amorphous Ge24Si22Te47S7
functional: ML-r2SCAN+rVV10
remark: a learned potential made the glass
Young's modulus: 24.6 GPa